A machine-learned model estimated all of the following values to approximate the stated functional; they are not calculations or measurements. Some random noise has been added.

Within ML-HSE06, the total vacancy-dopant binding energy for the Bi3NV cluster in Si (remark: all defects neutral) comes to 7.97 eV.
Going by ML-HSE06, the association energy for neutral defects (energy cost of separating the pair) for a N-for-Ge substitution next to a Ta-for-Si substitution (N(Ge)–Ta(Si)) in zinc-blende SiGe (F-43m, ordered alloy phase) should be 2.53 eV.
With the ML-HSE06 functional, the binding energy (> 0 is attractive) for neutral pair from neutral constituents for the Zr interstitial next to a substitutional Ni impurity (Zr_i–Ni_Si) in Si-I works out to about 2.22 eV.
For a complex of Ga replacing Si and Sc replacing Si (Ga(Si)–Sc(Si)) in zinc-blende SiGe (F-43m, an ordered alloy), the ML-HSE06 pair binding energy (positive means attraction) for neutral pair from neutral constituents is 0.1 eV.
Modelling the Sc–Sn complex (Sc_Ge–Sn_Si) in zinc-blende SiGe (F-43m, No. 216, ordered alloy) with ML-HSE06, one finds that the binding energy E_b (neutral defects, positive if bound) is 0.62 eV.
The ML-HSE06 functional places the binding energy (positive if they attract) (between neutral defects) for the complex formed by a calcium dopant on a germanium site and interstitial fluorine in zincblende Si0.5Ge0.5 (alloy in an ordered configuration) at 2.28 eV.
Using ML-HSE06, we find that the complex binding energy (energy released on pairing) for neutral defects for the cobalt-hydrogen pair (Co_i–H_Si) in zinc-blende SiGe (F-43m, chemically ordered alloy) is 2.43 eV.
When an interstitial Nb atom paired with an interstitial F atom in elemental silicon is treated with ML-HSE06, the association energy for neutral defects (> 0 is attractive) is 0.94 eV.
The interstitial trapping energy that ML-HSE06 assigns to the defect in diamond-cubic Ge (Fd-3m) made by adding interstitial Cu to a vacancy whose nearest neighbours include two Bi (remark: all defects neutral) is 2.0 eV.
The total binding energy (neutral cluster relative to all its separate neutral parts, positive if bound) that ML-HSE06 assigns to a vacancy with one Be and two Zn on neighbouring lattice sites in α-Ge is 3.1 eV.
Modelling an In–Te defect pair (In<sub>Ge</sub>–Te<sub>Ge</sub>) in Ge (germanium) with ML-HSE06, one finds that the E<sub>b</sub> for neutral defects (> 0 is attractive) is 1.5 eV.
Estimated interstitial binding energy (relative to the existing neutral cluster and a distant neutral interstitial, positive if bound) for elemental silicon-I containing an extra N atom between lattice sites attached to a vacant site bordered by two Sb in substitutional positions (ML-HSE06): 2.73 eV.
For Zr at an interstitial site attached to a vacancy with three In on neighbouring lattice sites in α-Ge, the capture energy (drop in energy on adding one neutral interstitial to the neutral cluster) at the ML-HSE06 level of theory is 1.6 eV.
Using ML-HSE06, we find that the binding energy of the complex (neutral pair from neutral constituents, positive if bound) for a pair made of substitutional Nb on the Ge site and substitutional Re on the Si site in zinc-blende SiGe (ordered alloy structure) is 2.3 eV.
